Estimates, from a fitted model

Columns: ML-estimated energy gap [electronvolts]; ML-estimated total thermal conductivity [W/(m K)]; ML-estimated highest zone-center phonon frequency [cm⁻¹]
NdCoTeO is 0.9, 2.5, 470
MgGe<sub>2</sub>MnP<sub>4</sub> is 1.3, 7.2, 400
Lu<sub>2</sub>CoMnBi<sub>2</sub>O<sub>9</sub> is 1.5, 1.3, 680
Li<sub>2.8</sub>Sb<sub>0.81</sub>Se<sub>0.19</sub> is 1.7, 2.2, 400
CoZnMo<sub>3</sub>O<sub>8</sub> is 1.4, 4.3, 800
Hf<sub>3</sub>Zn<sub>3</sub>AgF<sub>20</sub> is 3.9, 1.7, 680
I4/mmm Ca<sub>3</sub>Zn<sub>2</sub>(ClO<sub>2</sub>)<sub>2</sub> is 4.1, 2.9, 610
SbPTeSe<sub>2</sub> is 1.0, 0.75, 390